Approximate values: calculated results with some random noise added.

Going by approximate r²SCAN (VASP, relaxed), the ΔE_seg (bulk reference) for the Sb-doped a-Ti0.50Si0.50/Si contact (sample 14, dopant on Si site 1 in plane 2, with 4 Si neighbors) should be -0.76 eV.
If approximate HSE06 + SOC is used for B for Si in plane 1 (site 5, with 3 Ti and 2 Si as neighbours) at a contact of amorphous Ti0.50Si0.50 on Si, wide sample 4, the resulting ΔE_seg (bulk reference) is about 0.51 eV.
The value we adopt for the approximate r²SCAN (Ansatz, unrelaxed, k points: 2) ΔE_seg (bulk reference) of As for Si in the film (site 8, with 6 Ti and 2 Si as neighbours) at a contact of amorphous Ti0.62Si0.38 on Si, sample 1 is -0.6 eV.
The ΔE_seg (bulk reference) obtained with approximate HSE06 (VASP, unrelaxed) for wide sample 3 of the Si0.5Ge0.5/amorphous Ti0.50(Si,Ge)0.50 interface with S in place of Si at site 3 of layer 5 (surrounded by 1 Ge and 3 Si) is -0.85 eV.
Evaluating the ΔE_seg (bulk reference) for As for Si in plane 3 (site 1, with 3 Ge and 1 Si as neighbours) at a contact of amorphous Ti0.50(Si,Ge)0.50 on Si0.5Ge0.5, sample 7 with approximate r²SCAN (VASP, relaxed, force limit: 0.01) gives -0.59 eV.
We consider In for Si in plane 3 (site 2, with 4 Si as neighbours) at a contact of amorphous Ti0.50Si0.50 on Si, sample 11, for which the approximate r²SCAN (VASP, relaxed, spin orbit: False) ΔE_seg (bulk reference) is -1.12 eV.
The ΔE_seg (bulk reference) that approximate HSE06 + SOC assigns to Sn for Si in plane 3 (site 1, with 3 Ge and 1 Si as neighbours) at a contact of amorphous Ti0.33(Si,Ge)0.67 on Si0.5Ge0.5, sample 4 is about 0.10 eV.
Applied to S for Si in plane 2 (site 1, with 4 Si as neighbours) at a contact of amorphous Ti0.50Si0.50 on Si, sample 14, approximate r²SCAN (Ansatz, unrelaxed, k points: 2) gives the ΔE_seg (bulk reference) as about -1.08 eV.
The approximate r²SCAN (VASP, relaxed) prediction for the ΔE_seg (bulk reference) of Sn-doped a-Ti0.33(Si,Ge)0.67/Si0.5Ge0.5 contact sample 3 (dopant on Si site 2, layer 4, neighbors: 4 Si) is about -0.04 eV.
Turning to the Sb-for-Ge substitution at plane 4, site 3 (2 Ge + 2 Si coordination) in a-Ti0.50(Si,Ge)0.50-on-Si0.5Ge0.5 contact sample 10, the approximate r²SCAN (VASP, relaxed, spin orbit: False) ΔE_seg (bulk reference) amounts to -0.52 eV.
